According to ML-r2SCAN+U, CaGe(CO$_3$)$_2$ [R$\bar{3}$] has a m$_n$* parallel to the (001) plane of 1.43 m0. According to ML-r2SCAN, SrCa$_3$N$_2$Br$_2$ [P3m1] has a m$_n$* parallel to the (001) plane of 0.58 m0. According to ML-r2SCAN, NaCd$_2$Sr$_2$P$_3$ [R$\bar{3}$m] has a m$_n$* parallel to the (001) plane of 0.137 m0. According to ML-r2SCAN, FrLiZn$_2$O$_3$ [P3] has a m$_n$* parallel to the (001) plane of 0.30 m0. At the ML-r2SCAN level, BaSrW$_2$O$_8$ [I$\bar{4}$m2] shows a m$_n$* parallel to the (001) plane of 0.98 m0. According to ML-r2SCAN+rVV10, LiCaAsCl$_6$ [P312] has a m$_n$* parallel to the (001) plane of 1.62 m0. At the ML-r2SCAN+rVV10 level, AlI$_2$ [R3c] shows a m$_n$* parallel to the (001) plane of 0.95 m0. According to ML-r2SCAN, ScAl(BO$_3$)$_2$ [R$\bar{3}$] has a m$_n$* parallel to the (001) plane of 3.2 m0.